Neither calculated nor measured, every value below is a machine-learned model's estimate of what the named method would find. Some random noise has been added.

According to ML-DFT-r2SCAN, the relaxed separation work for an overlayer of Sr(111) on W-ended WC(0001) with an amount of C equivalent to 1.71 ML at the buried interface (remark: not checked against measurements) equals 3.0 J/m².
If ML-r2SCAN+rVV10 is used for the Au(111)/TaSi2(10-11) interface with 1.4e15 Cr atoms per square centimetre (remark: this method has passed no lab check, and failed one on pairs that react), the resulting separation energy per unit area (after relaxation, impurity kept on the side that minimizes the energy) is about 2.98 J/m².
Result for TiN(001) deposited over a sheet density of 3.6e14 S atoms per cm² on NbB(010) (remark: this method has passed no lab check, and failed one on pairs that react), ML-r2SCAN+rVV10 level, relaxed work of separation: 0.70 J/m².
Result for the Ta(110)/tetragonal zirconia-structured ZrO2(101) stack with S impurities at 1.2e15 cm⁻² between the layers (remark: not checked against measurements), ML-DFT-r2SCAN level, interfacial work of separation (both surfaces relaxed, impurity retained by the one that binds it more strongly): 0.2 J/m².
In the case of a layer of Nb(110) on a substrate of Ta2B(101) with an amount of F equivalent to 1/3 ML sandwiched between them (remark: not checked against measurements), the work of separation (relaxed separated slabs minus the joined interface, per unit area, with the impurity on its preferred side) from ML-DFT-r2SCAN is 2.0 J/m².
[ML-DFT-r2SCAN] The relaxed work of adhesion for baddeleyite-structured HfO2(-111) covered first with F at 11.5 atoms per nm² and then with Cr(110) (remark: not checked against measurements) is 0.42 J/m².
